Estimated by a model fitted to DFT

formula  symmetry  system  method  remark  result
α-alumina  -  pair made of F at the O position and an Al interstitial  surrogate DFT-HSE06  -  binding energy E$_{b}$ for $\mathrm{F_{O}}$ (q = +1) + $\mathrm{Al_{i}}$ (q = +3) ⇌ ($\mathrm{F_{O}}$–$\mathrm{Al_{i}}$) (q = +4) (energy released on pairing) -1.2 eV
monoclinic hafnium oxide  P2$_{1}$/c  pair made of In at the Hf position and a N interstitial defect  ML-DFT-HSE06  shallow levels aren't counted  (2+/1+) double donor level above the valence band 1.36 eV
4H-silicon carbide  -  pair made of Be at the Si position and Sc at the C position  estimated DFT-HSE06  -  binding energy E$_{b}$ for $\mathrm{Be_{Si}}$ (q = 0) + $\mathrm{Sc_{C}}$ (q = +2) + h⁺ ⇌ ($\mathrm{Be_{Si}}$–$\mathrm{Sc_{C}}$) (q = +3) (energy released on pairing) 3.45 eV
wurtzite AlN  P63mc  Ca on Al's site next to interstitial N  ML-DFT-HSE06  -  binding energy E$_{b}$ for $\mathrm{Ca_{Al}}$ (q = 0) + $\mathrm{N_{i}}$ (q = +2) ⇌ ($\mathrm{Ca_{Al}}$–$\mathrm{N_{i}}$) (q = +2) (energy released on pairing) 1.77 eV
ZrO2  P21/c  Co migration by the interstitial mechanism, monoclinic, charge +1  surrogate DFT-HSE06  -  migration barrier 2.81 eV
carbon  Fd$\bar{3}$m  Cr interstitial migration, diamond-cubic, charge state +1  ML-DFT-HSE06  -  migration barrier 1.84 eV
bixbyite indium oxide  -  pair made of I at the O position and Si at the In position  estimated DFT-HSE06  -  binding energy E$_{b}$ for neutral pair from neutral constituents (energy released on pairing) 0.23 eV
silicon  Fd$\bar{3}$m  diffusion of Si-site B via Si vacancies, diamond-cubic, charge state +1  ML-DFT-r2SCAN  -  migration barrier 2.14 eV